# Properties predicted by machine learning for known or invented materials (not calculations)

When Ca8Pt4B (#227) is calculated with ML-r²SCAN, the α_V/3 at 300 K is 13.0 ppm/K.

We ran ML-r2SCAN, quasi-harmonic to first order on Nb4SiC2 (#194) and found that its α_V/3 at 300 K (r2SCAN) is 5.8 ppm/K.

When Sr3In3Fe4Sn8 (#216) is calculated with ML-r2SCAN, quasi-harmonic to first order, the α_V/3 at 300 K (r2SCAN) is 19.6 ppm/K.

When CdAl2O4 (#148) is calculated with ML-r2SCAN, quasi-harmonic to first order, the α_V/3 at 300 K (r2SCAN) is 0.2 ppm/K.

When La3Si3PaO13 (#146) is calculated with ML-r2SCAN, quasi-harmonic to first order, the α_V/3 at 300 K (r2SCAN) is 5.5 ppm/K.

When Sc7Be6Cr9Cd2S32 (R3m) is calculated with ML-r2SCAN+rVV10, quasi-harmonic to first order, the α_V/3 at 300 K (r2SCAN) is 6.8 ppm/K.

We ran ML-r2SCAN, quasi-harmonic to first order on Mg7AlSi16 (#15) and found that its α_V/3 at 300 K (r2SCAN) is 9.7 ppm/K.

When Nb7In (#229) is calculated with ML-r²SCAN, the α_V/3 at 300 K is 7.4 ppm/K.

We ran ML-r2SCAN, quasi-harmonic to first order on TiHgCoAl (#216) and found that its α_V/3 at 300 K (r2SCAN) is 13.4 ppm/K.

We ran ML-r²SCAN on NiAs (Pnma) and found that its α_V/3 at 300 K is 13.1 ppm/K.

We ran ML-r²SCAN on SiGeSb2Pb2O9 (#2) and found that its α_V/3 at 300 K is 9.2 ppm/K.

We ran ML-r²SCAN on CdSnO3 (#62) and found that its α_V/3 at 300 K is 7.7 ppm/K.